Rough figures, taken from calculations and perturbed at random

approximate HSE06 gives Ca on Al's site next to Ca on Al's site in α-Al2O3 in R-3c (remark: the host may rearrange around Ca_Al–Ca_Al(+2)) an energy lowering upon pairing, Ca_Al(+1) + Ca_Al(+1) → Ca_Al–Ca_Al(+2) of 1.01 eV.
approximate HSE06 gives a copper atom at an interstitial site beside germanium replacing a silicon atom in Si-I a pair binding energy (Ge_Si(0) + Cu_i(+1) → Ge_Si–Cu_i(+1)) of -0.18 eV.
approximate HSE06 gives the Li_Zn-Li_Zn complex in zinc-blende ZnSe a fixed-charge binding energy (q = 0) of 0.63 eV.
approximate HSE06 predicts that one F atom in place of a host O atom directly beside one F atom in place of a host O atom in Si2N2O in Cmc21 has a defect-pair binding energy for F_O(-1) + F_O(+1) → F_O–F_O(0) of 0.73 eV.
approximate HSE06 predicts that the Sn_In-Zn_In complex in cubic InP in F-43m has a charge-neutral pair binding energy of 1.58 eV.
approximate HSE06 gives the O-on-N substitution immediately neighbouring Li on the Ga sublattice in wurtzite GaN a binding energy in the neutral charge state of 3.99 eV.
approximate HSE06 gives the Sn_Ge substitutional defect directly beside a single Bi atom replacing Ge in germanium a E_B (neutral) of -0.1 eV.
approximate HSE06 gives the Ta-on-Hf substitution in the first coordination shell of Sc substituting for Hf in monoclinic HfO2 a stabilization energy of the pair in Sc_Hf(-1) + Ta_Hf(0) → Sc_Hf–Ta_Hf(-1) of 0.16 eV.